Estimated by a model fitted to DFT

Fm-3m ScB12(110) on I-42d CuGaS2(110) | surrogate r2SCAN+rVV10 (remark: this method failed a lab check: work of separation) | work of separation: 2.15 J m⁻²
trigonal Sc<sub>2</sub>C(0001) on a cubic RhSi(111) substrate | surrogate r2SCAN+rVV10 | work of separation: 3.97 J m⁻²
B-terminated aluminium diboride-type YB<sub>2</sub>(0001)–Re(0001) interface | surrogate r2SCAN+rVV10 (remark: this method has passed no lab check, and failed one on pairs that react) | work of separation: 6.2 J m⁻²
cubic Fe(100) on a tetragonal Ta<sub>3</sub>B<sub>2</sub>(100) substrate | surrogate r2SCAN+rVV10 | work of separation: 4.79 J m⁻²
kagome CoSn(20-21) on a monoclinic Al<sub>2</sub>Ge<sub>2</sub>O<sub>7</sub>(11-1) substrate | surrogate r2SCAN+rVV10 (remark: this method failed a lab check: work of separation) | work of separation: 1.04 J m⁻²
tetragonal NbPd<sub>3</sub>(101) on an orthorhombic Mo<sub>2</sub>C(010) substrate | surrogate r2SCAN+rVV10 | work of separation: 5.6 J m⁻²
anti-ThCr2Si2-type La<sub>2</sub>BiO<sub>2</sub>(101) on an α-Pt<sub>2</sub>Si(101) substrate | surrogate r2SCAN+rVV10 | work of separation: 1.78 J m⁻²
FeB-type ZrGe(010) on an orthorhombic NiGe(001) substrate | surrogate r2SCAN+rVV10 | work of separation: 2.73 J m⁻²
hexagonal NbSi<sub>2</sub>(0001) on a hexagonal Ru(10-11) substrate | surrogate r2SCAN+rVV10 | work of separation: 5.46 J m⁻²
scheelite-type HfGeO<sub>4</sub>(001) on a rhombohedral BaTiF<sub>6</sub>(01-12) substrate | surrogate r2SCAN+rVV10 | work of separation: 1.07 J m⁻²
P63/m Nb3Te4(10-10) on F-43m ZnSe(100) | surrogate r2SCAN+rVV10 (remark: this method failed a lab check: work of separation) | work of separation: 0.77 J m⁻²
hexagonal K<sub>3</sub>As(0001) on an orthorhombic Ta<sub>3</sub>N<sub>5</sub>(110) substrate | surrogate r2SCAN+rVV10 | work of separation: 0.84 J m⁻²